Surrogate-model predictions

[ML-r²SCAN+rVV10] tetragonal AlGaSrTe4 (#82), calculated at 300 K: phonon frequency below which 50% of the heat is carried = 28 1/cm
[ML-r²SCAN shifted to the HSE06 gap] Sr2Ge3O8 (P21): direct optical absorption coefficient α at λ = 589 nm = 0 per μm
[ML-DFT (r2SCAN)] La2YHf10In5 (P3m1): Im(ε) at 633 nm = 20
[ML-DFT (r2SCAN)] orthorhombic Cs2S3 (#36): r2SCAN band gap before spin-orbit correction = 1.6 eV